Neural-network predictions for real and hypothetical materials

Calculations on tetragonal MgNi7Se2 (#139) with ML-r2SCAN yield a plasma frequency of 3.07 eV.
With ML-r2SCAN, we obtain for Ba2Ni4SiAs3 (P-3m1) a plasma frequency of 3.99 eV.
Calculations on monoclinic Ti6Ir5Cu (#15) with ML-r2SCAN yield a plasma frequency of 2.95 eV.
Calculations on hexagonal WRuB4 (#187) with ML-r2SCAN yield a plasma frequency of 4.81 eV.
With ML-r2SCAN, we obtain for tetragonal CaMg4Ag2 (#99) a plasma frequency of 6.20 eV.
With ML-r2SCAN, we obtain for tetragonal W5FeCr4 (#123) a plasma frequency of 4.32 eV.
With ML-r2SCAN, we obtain for orthorhombic La3Pd2Cu9 (#71) a plasma frequency of 3.45 eV.
With ML-r2SCAN, we obtain for orthorhombic Y6Pd2In (#71) a plasma frequency of 1.54 eV.